Surrogate-model predictions

compound  symmetry  system  functional  remark  result
cadmium telluride (CdTe)  -  migration of the phosphorus interstitial, 1+ charge state  ML-predicted DFT-HSE06  -  migration barrier 0.67 eV
h-boron nitride  P6_3/mmc, hexagonal  nearest-neighbor Ta_B–Sr_B pair  ML-estimated DFT-HSE06  -  Eb (energy cost of separating the pair) for EF at the VBM 0.22 eV
β-Ga2O3  C2/m  Al on Ga's site next to K on Ga's site  estimated DFT-HSE06  -  Eb (energy cost of separating the pair) for (Al_Ga–K_Ga)^{2+} formed from Al_Ga^{0} + K_Ga^{2+} 0.17 eV
aluminum nitride (AlN)  -  nearest-neighbor Ti_Al–As_N pair  ML-predicted DFT-HSE06  shallow levels aren't counted  (2+/+) thermodynamic transition level above the valence band edge 0.54 eV
rutile SnO2  P42/mnm  B on Sn's site next to Sc on Sn's site  ML-predicted DFT-HSE06  shallow levels aren't counted  (-/2-) thermodynamic transition level above the valence band edge 1.69 eV
diamond cubic Si  Fd-3m  Pt on Si's site next to interstitial N  surrogate DFT-HSE06  -  Eb (energy cost of separating the pair) for (Pt_Si–N_i)^{-} formed from Pt_Si^{-} + N_i^{0} 1.62 eV
tetragonal strontium titanate  I4/mcm, tetragonal  nearest-neighbor Fe_i–Si_Ti pair  ML-predicted DFT-HSE06  -  Eb (energy cost of separating the pair) for Fermi level at the host's own trapped hole's level 0.35 eV
zirconium nitride (ZrN)  Fm-3m, cubic  vacancy-assisted diffusion of substitutional rhenium on nitrogen sites, rock-salt  ML-estimated DFT-r2SCAN  -  migration barrier 3.77 eV
zinc oxide (ZnO)  -  nearest-neighbor Nb_Zn–Cl_O pair  ML-estimated DFT-HSE06  shallow levels aren't counted  (4+/3+) thermodynamic transition level above the valence band edge 1.17 eV
α-alumina  R-3c, rhombohedral  nearest-neighbor Cu_i–F_O pair  surrogate DFT-HSE06  -  Eb (energy cost of separating the pair) for (F_O–Cu_i)^{3+} formed from F_O^{+} + Cu_i^{2+} -0.74 eV
rutile germanium dioxide  P4_2/mnm, tetragonal  nearest-neighbor V_Ge–Li_Ge pair  surrogate DFT-HSE06  -  Eb (energy cost of separating the pair) for neutral defects 1.97 eV
cubic diamond (carbon)  -  nearest-neighbor Cu_i–H_C pair  ML-estimated DFT-HSE06  -  Eb (energy cost of separating the pair) for neutral defects 6.66 eV
boron arsenide (BAs)  F-43m, cubic  migration of the ruthenium interstitial, zinc-blende, neutral charge state  ML-estimated DFT-HSE06  -  migration barrier 1.92 eV
monoclinic hafnium oxide  -  complex formed by interstitial vanadium and a sulfur-for-oxygen substitution  ML-predicted DFT-HSE06  shallow levels aren't counted  (-/2-) thermodynamic transition level above the valence band edge 5.5 eV
beta-silicon nitride  -  nearest-neighbor Sr_Si–Nb_Si pair  ML-estimated DFT-HSE06  -  Eb (energy cost of separating the pair) for neutral defects 2.86 eV
zinc-blende GaAs  F-43m  Be on Ga's site next to interstitial vanadium (V, which isn't a vacancy)  surrogate DFT-HSE06  -  Eb (energy cost of separating the pair) for (Be_Ga–vanadium_i)^{0} formed from Be_Ga^{-} + vanadium_i^{+} 0.54 eV
cubic yttrium oxide  -  nearest-neighbor Cl_i–W_Y pair  ML-predicted DFT-HSE06  shallow levels aren't counted  (2+/+) thermodynamic transition level above the valence band edge 2.42 eV
wurtzite GaN  P63mc  Sc on Ga's site next to interstitial vanadium (V, which isn't a vacancy)  surrogate DFT-HSE06  -  Eb (energy cost of separating the pair) for (Sc_Ga–vanadium_i)^{2+} formed from Sc_Ga^{0} + vanadium_i^{2+} 0.35 eV
zirconia (ZrO2)  P4_2/nmc, tetragonal  migration of the tellurium interstitial, tetragonal, neutral charge state  ML-predicted DFT-r2SCAN  -  migration barrier 1.09 eV
gallium antimonide (GaSb)  -  nearest-neighbor C_Sb–Be_Ga pair  ML-estimated DFT-HSE06  -  Eb (energy cost of separating the pair) for (Be_Ga–C_Sb)^{2-} formed from Be_Ga^{-} + C_Sb^{-} -0.45 eV
Si2N2O  Cmc21  Be on Si's site next to Li on Si's site  ML-DFT-HSE06  -  Eb (energy cost of separating the pair) for (Be_Si–Li_Si)^{+} formed from Be_Si^{0} + Li_Si^{+} 1.82 eV
magnesium oxide (MgO)  -  nearest-neighbor V_O–P_O pair  ML-estimated DFT-HSE06  shallow levels aren't counted  (3+/2+) thermodynamic transition level above the valence band edge 1.37 eV
quartz (silica)  P3_221, trigonal  nearest-neighbor H_i–Re_Si pair  surrogate DFT-HSE06  -  Eb (energy cost of separating the pair) for neutral defects 2.49 eV
cubic Sc2O3  Ia-3  Sb on Sc's site next to Sc on O's site  ML-predicted DFT-HSE06  shallow levels aren't counted  (2-/3-) thermodynamic transition level above the valence band edge 5.15 eV
IGZO (InGaZnO4)  P2/m, monoclinic  nearest-neighbor Sc_Zn–Nb_Zn pair, long-range-ordered alloy  ML-DFT-HSE06  -  Eb (energy cost of separating the pair) for (Nb_Zn–Sc_Zn)^{4+} formed from Nb_Zn^{3+} + Sc_Zn^{+} -0.69 eV
zinc-blende GaP  F-43m  N on P's site next to Sn on Ga's site  ML-DFT-HSE06  -  Eb (energy cost of separating the pair) for (N_P–Sn_Ga)^{0} formed from N_P^{0} + Sn_Ga^{+} + e⁻ 0.31 eV
wurtzite beryllium oxide  P6_3mc, hexagonal  nearest-neighbor Mg_Be–Li_Be pair  ML-predicted DFT-HSE06  -  Eb (energy cost of separating the pair) for (Li_Be–Mg_Be)^{0} formed from Li_Be^{0} + Mg_Be^{0} 0.35 eV
calcium fluoride (CaF2)  Fm-3m, cubic  migration of the tellurium interstitial, fluorite-type, 2- charge state  surrogate DFT-HSE06  -  migration barrier 1.16 eV
ordered Hf0.5Zr0.5O2  Pc, monoclinic  nearest-neighbor W_Hf–Ba_Zr pair, long-range-ordered alloy  ML-estimated DFT-HSE06  -  Eb (energy cost of separating the pair) for (Ba_Zr–W_Hf)^{-} formed from Ba_Zr^{2-} + W_Hf^{+} 0.69 eV
hafnium silicate (HfSiO4)  I4_1/amd, tetragonal  nearest-neighbor S_O–La_Si pair  estimated DFT-HSE06  -  Eb (energy cost of separating the pair) for (La_Si–S_O)^{2-} formed from La_Si^{-} + S_O^{-} 0.43 eV
hexagonal lanthanum oxide  -  nearest-neighbor N_i–Re_La pair  ML-DFT-HSE06  -  Eb (energy cost of separating the pair) for (Re_La–N_i)^{3+} formed from Re_La^{2+} + N_i^{+} 0.67 eV
2H-molybdenum disulfide  P6_3/mmc, hexagonal  nearest-neighbor Ni_i–P_S pair  ML-predicted DFT-HSE06  -  Eb (energy cost of separating the pair) for (P_S–Ni_i)^{0} formed from P_S^{-} + Ni_i^{+} 0.67 eV